Surrogate-model predictions

Q: What does ML-HSE06 give for La occupying one Ga site directly beside an extra Cr atom between lattice sites in wurtzite GaN (P63mc)?
A: The binding energy (positive if they attract) (Fermi level at mid-gap) is 0.38 eV.

Task: estimate the ML-predicted HSE06 result for F on O's site next to Te on O's site in α-quartz SiO2.
Answer: binding energy (positive if they attract) (F_O(+1) + Te_O(+1) → F_O–Te_O(+2)) -0.09 eV